A fitted model's guesses for materials that may not exist.

Q: What does ML-r2SCAN give for the LaRh2/ZnS(001) metal-semiconductor junction?
A: The interface energy is -0.7 J/m².

Q: What does ML-r2SCAN with HSE06 band edges give for zirconium on the lanthanum site in BaLaON in Pmc2_1 (remark: further charges may be stable)?
A: The transition level above valence band (+1/0) is 1.9 eV.

Q: What does ML-r2SCAN+rVV10 give for an InN(10-10) (P6_3mc)/TiN(100) (Fm-3m) junction (remark: this method failed a lab check)?
A: The work of separation is 1.7 J/m².

Task: estimate the ML-r2SCAN result for a (1 0 2) slab of Hf-Au-In compound Hf3AuIn2 in P4/mmm.
Answer: work function 4.1 eV

Task: estimate the ML-HSE06 result for oxygen on the antimony site in strontium calcium antimonide Sr2CaSb2 in Ibam (remark: further charges may be stable).
Answer: transition level above valence band (+1/0) 0.8 eV

Task: estimate the ML-HSE06 result for the calcium yttrium tungsten oxide Ca2YWO6 in P2_1/c.
Answer: predicted band gap 1.3 eV

Q: What does ML-HSE06 give for HfZr2GeO8 in P3?
A: The electronic permittivity is 4.4.

Task: estimate the ML-r2SCAN with HSE06 band edges result for fluorine on the oxygen site in TlIO4 (thallium periodate) in I4_1/a (remark: further charges may be stable).
Answer: transition level above valence band (0/-1) 1.7 eV

Task: estimate the ML-HSE06 result for a-Sr0.52Si0.42Al0.06O1.04N0.28 (remark: a learned potential made the glass).
Answer: predicted gap with tail states 3.9 eV

Q: What does ML-r2SCAN give for a neutral oxygen-site vacancy in zinc strontium oxide ZnSrO2 in I-42d (O-rich)?
A: The formation energy is 4.5 eV.

Task: estimate the ML-r2SCAN+U result for the actinium vanadium oxide AcV2O6 in Cm (remark: without LO-TO splitting).
Answer: highest zone-center phonon 877 cm-1

Task: estimate the ML-r2SCAN result for a (1 0 2) slab of Ir-Sn compound Ir5Sn7 in P-4n2.
Answer: work function 4.5 eV

Q: What does ML-r2SCAN give for crystalline ScZr on amorphous ZrO2 (remark: a learned potential made the glass; this method failed a lab check)?
A: The effective work function is 3.5 eV.

Q: What does ML-HSE06 give for a nitrogen-site vacancy in zinc indium tantalum nitride Zn2InTaN4 in Pmn2_1 (remark: further charges may be stable)?
A: The transition level above valence band (+1/0) is 2.5 eV.

Q: What does ML-r2SCAN give for YbSi2 (ytterbium disilicide) in P6/mmm?
A: The shear modulus is 39 GPa.

Q: What does ML-r2SCAN+rVV10 with HSE06 band edges give for a film of PtIn2(111) (Fm-3m) on CaMg2Sb2(0001) (P-3m1) (remark: this method failed a lab check)?
A: The electron barrier is 0.8 eV.

Task: estimate the ML-HSE06 + spin-orbit coupling result for the interface of In0.5625Al0.4375As with Al0.1875Ga0.8125Sb on a (001) AlSb substrate (remark: this method failed a lab check).
Answer: electron barrier from the first layer into the second 0.5 eV

Q: What does ML-HSE06 give for the Ba-Sr-Ca-Bi compound Ba4SrCaBi4 in Ibam?
A: The electronic permittivity is 9.

Task: estimate the ML-r2SCAN+rVV10 result for Fe(110) deposited on CoSi2(111) (remark: this method failed a lab check).
Answer: work of separation 4.2 J/m²

Task: estimate the ML-r2SCAN+rVV10 result for bilayer TaNi2TeSe (remark: this method failed a lab check).
Answer: work of separation 0.37 J/m²

Q: What does ML-HSE06 + spin-orbit coupling give for the interface of GaAs0.4375P0.5625 with Zn0.1875Mg0.8125Se on a (001) InP substrate (remark: this method failed a lab check)?
A: The electron barrier from the first layer into the second is 0.4 eV.

Task: estimate the ML-r2SCAN+rVV10 result for Bi4Ti4O13Se in I-4.
Answer: hole mass 4 m_e

Task: estimate the ML-HSE06 result for CdCaGe2O6 in R3.
Answer: formation energy -1.9 eV/atom

Task: estimate the ML-r2SCAN result for YAl2As2 in I4/mmm.
Answer: resistivity at 300 K 28 μΩ cm